| crystal | symmetry | system | theory | result |
|---|---|---|---|---|
| TiNb4In | Cmmm, No. 65 | - | ML-r²SCAN | ρλ product along the least favorable axis 19 ×10⁻¹⁶ Ω m² |
| Cs2Pt3Se4 | Fmmm, No. 69 | at 300 K | ML-r²SCAN+rVV10 | κph ∥ c 0.5 W/m·K |
| ScHfCoZn | P4mm | - | ML-r²SCAN | cell volume per atom 17 Å3/atom |
| CH5TeSBr3 | P1, No. 1 | - | ML-r²SCAN+rVV10 | electron density-of-states effective mass 1.8 m0 |